At the ML-r²SCAN level, NiRu2Ag4 (R-3m) shows a smallest principal Drude plasma energy ħω_p of 3.6 eV.